Compound & Symmetry & Case & Theory & Remark & Result \\
\hline
AlCd2Ni6AgSe12 & Cm & - & ML-r2SCAN & - & B$_0$ 69 GPa \\
Hf6Zr5C4N3 & Cm & (71-2) surface & an ML model of the study of adsorption in HSE06+D4 (starting from r2SCAN's structures) & - & H adsorption energy (HSE06+D4) -1.41 eV \\
amorphous Ge15Se29Te46S10 & - & - & ML-r2SCAN+rVV10 & a learned potential made the glass & mass density ρ$_m$ 4.82 g/cm^3 \\
a-GeAsSe (atomic ratio Ge:As:Se = 32:18:50) & - & - & ML-r2SCAN+rVV10 & a learned potential made the glass & modulus of elasticity 23.0 GPa \\
Ac$_2$MnPuO$_6$ & P2$_1$/c & - & ML-PBEsol+U & without LO-TO splitting & top zone-centre optical mode 577 cm^-1 \\
NaAlH$_4$ & P2$_1$/c & (112) surface plane & ML-r2SCAN & - & surface energy σ 0.20 J m-2 \\
KLaO2 & P63/mmc & - & ML-r2SCAN & - & effective mass of a hole (m*$_h$) 3.5 m0 \\
a-Zr–B–Ta–O (26.6 at.% Zr, 4.4 at.% B, 2.7 at.% Ta and 66.4 at.% O) & - & - & ML-r2SCAN & a learned potential made the glass & static dielectric constant 21.3 \\
CdYAsS & R3m & - & ML-HSE06 & - & optical dielectric constant 7.77 \\
amorphous Al0.8Ga0.2O1.29N0.14 on monolayer WS2 & - & - & ML-r2SCAN with hybrid band edges & a learned potential made the glass; this method failed a lab check & conduction band offset (CBO, barrier for electrons) 1.15 eV \\
CaYAuSe$_3$ & Cmcm & vacancy on the Se sublattice, growth conditions giving the lowest defect formation energy & ML-r2SCAN with HSE06 band edges & further charges may be stable & formation energy (E$_F$ = E$_g$/2) 1.93 eV \\
TaC/CdTe (110) Schottky junction & - & - & ML-r2SCAN & - & energy per unit interface area 1.42 J m-2 \\
Cu3C2 & P63/mmc & - & ML-r2SCAN & - & rigidity modulus 62 GPa \\
RbVO$_2$(SeO$_4$)·3H$_2$O & P2$_1$ & evaluated at temperature T = 300 K & ML-r2SCAN & - & monoisotopic lattice thermal conductivity 1.09 W/(m·K) \\
CaMgBe$_4$P$_4$ & I$\bar{4}$m2 & - & ML-HSE06 & - & optical dielectric constant 8.6 \\
Hf2Re & Cmcm & (041) surface & ML-r2SCAN & - & surface energy σ 2.33 J m-2 \\